Machine-learned estimates follow: all values approximate what the named method would give, and none is a calculation or measurement. Some random noise has been added.

For the solute segregation energy (energy with the dopant at its preferred interface site less that with it in the semiconductor) of the C interstitial at the Si(111) face beneath a layer of Zr (remark: an idealized interface), ML-predicted r2SCAN yields about -2.8 eV.
The ML-predicted r2SCAN prediction for the segregation energy (negative when the best interface site is more stable than a site inside the semiconductor) of an extra Al atom between lattice sites at the plane of contact between Mo3P and Si(111) (remark: an idealized interface) is -2.5 eV.
For an extra H atom between lattice sites at the junction of CoSi2 and Ge(001) (remark: an idealized interface), the ML-predicted r2SCAN segregation energy (final minus initial energy as the dopant leaves the semiconductor interior for the best interface site) is about -1.7 eV.
This section concerns an interface between ZrVSi and Si(001) containing the Bi-on-Si substitution (remark: an idealized interface), whose segregation energy (dopant energy at the best interface site minus that inside the semiconductor) in ML-predicted r2SCAN is -0.6 eV.
